Machine-learning estimates, not calculations

crystal	space group	system	theory	remark	result
α-quartz SiO2	-	first-neighbour pair formed by one Mg atom in place of a host Si atom and the Cr_i defect	surrogate HSE06	shallow levels aren't counted	0/-1 ionization level above the VBM 3.75 eV
theta-Al2O3	C2/m	nearest-neighbor pair of a sulfur atom occupying an oxygen site and indium on the aluminum site	ML-predicted HSE06	shallow levels aren't counted	thermodynamic +3/+2 level above the valence band 0.27 eV
α-quartz GeO2	-	nearest-neighbour pair of the Cl_i defect and Sn on the Ge sublattice	ML-predicted HSE06	shallow levels aren't counted	0/-1 ionization level above the VBM 3.43 eV
monoclinic HfO2	-	one Be atom in an interstitial position and Se at a site normally held by O on neighbouring sites	ML-estimated HSE06	shallow levels aren't counted	transition level above valence band (+2/0) 4.25 eV
silicon	-	vacant Si site beside a Ti_Si substitution	surrogate HSE06	shallow levels aren't counted	thermodynamic +1/0 level above the valence band 0.17 eV
B1 MgO	-	first-neighbour pair formed by the H_i defect and substitutional I on the O site	ML-predicted HSE06	shallow levels aren't counted	E(+2/0) − E_VBM 4.38 eV
wurtzite AlN	-	Ag_Al-Zn_Al complex	ML-predicted HSE06	shallow levels aren't counted	transition level for +1/0 relative to the VBM 0.31 eV
HfZrO4	Pc	complex of Na in place of one Zr atom and a W_Hf substitution, an ordered alloy	estimated HSE06	shallow levels aren't counted	thermodynamic charge transition level (-5/-6) from the valence band 5.4 eV
monoclinic ZrO2	-	In substituting for Zr paired with interstitial Li	ML-HSE06	shallow levels aren't counted	E(+1/0) − E_VBM 0.38 eV
wurtzite GaN	P63mc	Ga at a N site next to Hf on the Ga site	estimated HSE06	shallow levels aren't counted	thermodynamic +2/+1 level above the valence band 1.26 eV